Surrogate-model predictions

Crystal, Functional, Remark, Interfacial work of separation [J m⁻²]
BaTiF6(11-20) covered by Ho(0001), estimated r2SCAN+rVV10, this method failed a lab check: work of separation, 1.86
AuSn4(001) covered by Fe3Si(111), estimated r2SCAN+rVV10, -, 2.74
Pnma Na2S5(110) on Pnma SrHfO3(001), estimated r2SCAN+rVV10, -, 0.71
SrS2(112) covered by Ac(100), estimated r2SCAN+rVV10, this method failed a lab check: work of separation, 2.8
orthorhombic CsPbBr3(010) covered by NbIr3(100), estimated r2SCAN+rVV10, this method failed a lab check: work of separation, 1.65
Ag3AsSe3(11-20) covered by tetragonal GeO2(110), estimated r2SCAN+rVV10, -, 0.5
MgPd(100) covered by V3B2(110), estimated r2SCAN+rVV10, -, 4.09
LaPt2(110) covered by YbSi2(10-11), estimated r2SCAN+rVV10, -, 2.57
ZnTiO3(0001) covered by IrF3(0001), estimated r2SCAN+rVV10, -, 2.16
Ag3Sn(001) covered by NbGa3(001), estimated r2SCAN+rVV10, -, 1.96
ZrSi2(001) covered by Pt3Sn(111), estimated r2SCAN+rVV10, "this method has passed no lab check, and failed one on pairs that react", 3.35
BaF2(111) covered by Na(111), estimated r2SCAN+rVV10, this method failed a lab check: work of separation, 0.36
P4/mmm MnGa(001) on I-42d MgGeAs2(110), estimated r2SCAN+rVV10, this method failed a lab check: work of separation, 2.28
Nb3Pt(100) covered by Co2Si(100), estimated r2SCAN+rVV10, -, 5.37
Sr4As2O(001) covered by InGaO3(10-12), estimated r2SCAN+rVV10, -, 1.11
SrCuAs(0001) covered by TaMoN(001), estimated r2SCAN+rVV10, this method failed a lab check: work of separation, 0.72
TbN(100) covered by trigonal La2O3(0001), estimated r2SCAN+rVV10, -, 1.18
Hf2Ge(211) covered by CoPt(101), estimated r2SCAN+rVV10, -, 3.96
P63/mmc MoS2(0001) on P21 Te2O5(100), estimated r2SCAN+rVV10, -, 0.45
hexagonal C(0001) covered by Ta5B6(111), estimated r2SCAN+rVV10, -, 0.61
Pt(100) covered by Ta2AlC(0001), estimated r2SCAN+rVV10, -, 6.97
P63/mmc ZrNi3(10-10) on Pnma Ni3B(001), estimated r2SCAN+rVV10, -, 4.95
Cmcm ScGe2(021) on Pnma LaScO3(100), estimated r2SCAN+rVV10, this method failed a lab check: work of separation, 1.12
K2PtS2(011) covered by PdGa(111), estimated r2SCAN+rVV10, this method failed a lab check: work of separation, 0.89